Read every value below as a machine-learned estimate of what the stated method would give, not as a calculation or measurement. Some random noise has been added.

The value we adopt for the ML-HSE06 binding energy (positive if they attract) (between neutral defects) of Ag on Al's site next to P on Al's site in rhombohedral LaAlO3 (R-3c) is 5.0 eV.
Based on ML-r2SCAN+rVV10, the work of separation (relaxed separated slabs minus the joined interface, per unit area, with the impurity on its preferred side) for Ir (001) on wurtzite-structured ZnO (10-10) with 11.9 atoms of Al per square nanometre between them (remark: this method failed a lab check: a work of adhesion's change between two substrates) is estimated at 2.8 J/m².
What does ML-r2SCAN give for the interfacial work of separation of the Au (111)/rock salt-structured KCl (001) junction incorporating 2.6e14 atoms/cm² of Cl (remark: not checked against measurements)? 0.1 J/m².
With exchange and correlation described by ML-HSE06, the pairing energy (energy released on pairing) for neutral pair from neutral constituents for a Mg–Co defect pair (Mg_Zn–Coᵢ) in B4 ZnO is 0.8 eV.
For the E_b (neutral pair from neutral constituents, energy released on pairing) for Fe on Sc's site next to interstitial Cl in cubic Sc2O3 (Ia-3), the ML-HSE06 value is about 1.8 eV.
Based on ML-HSE06, the association energy (positive means attraction) for neutral pair from neutral constituents for Na replacing Zn next to interstitial Na in zinc blende ZnSe is estimated at about 3.2 eV.
For the impurity-modified work of separation for the Al (111)/C49-structured HfSi2 (111) interface with N at 0.38 monolayer coverage (remark: this method has passed no lab check, and failed one on pairs that react), the ML-r2SCAN+rVV10 value is 1.6 J/m².
The binding energy (positive if they attract) (between neutral defects) that ML-HSE06 assigns to a vanadium interstitial defect next to a platinum-on-germanium substitution in rutile germanium(IV) oxide is about 3.2 eV.
Within ML-r2SCAN, the segregation energy per dopant atom for B occupying one Ge site at the buried interface of TiNiGa-covered Ge (110) (remark: an idealized interface) comes to -0.81 eV.
Using ML-r2SCAN, we find that the segregation energy (minimum dopant energy over interface sites minus its energy within the semiconductor) for a-Y0.6B0.4O1.5 on Si (001) with a single P atom replacing Si at the interface (remark: an idealized interface; a learned potential made the glass) is about -0.8 eV.
The predicted separation energy per unit area (after relaxation, impurity kept on the side that minimizes the energy) for the Cu (001)-on-V-terminated 211 MAX-structured V2AlC (0001) interface carrying 3.0e14 Cr atoms per square centimetre (remark: not checked against measurements), using ML-r2SCAN, is about 3.9 J/m².
The ML-r2SCAN segregation energy (minimum dopant energy over interface sites minus its energy within the semiconductor) for a substitutional Se atom at the interface between Be and SiGe (001) (remark: an idealized interface) is about -1.9 eV.
The predicted segregation energy (best interface site versus semiconductor bulk, negative values favour pile-up) for substitutional Zn sitting between the Na (bcc) film and the Si (001) surface (remark: an idealized interface), using ML-r2SCAN, is about -1.37 eV.
